Machine-learning estimates for real and hypothetical materials.

CrUTeF [No. 5]
functional: ML-r2SCAN+rVV10
formation energy per atom: -1.6 eV/atom

Ga(010) on LiF(001) (rock salt structure)
functional: ML-r2SCAN+rVV10 with HSE06 band edges
barrier height ΦBn: 6.4 eV

ZrMgO3 [No. 62]
functional: ML-r2SCAN, quasi-harmonic to first order
r2SCAN-calculated average linear thermal expansivity at T = 300 K: 9 ×10⁻⁶ K⁻¹

Si-Al-O-N glass (cation ratio Si:Al = 55:45, N/(N+O) = 0.07)
functional: ML-HSE
remark: a learned potential made the glass
predicted band gap including tail states: 5.0 eV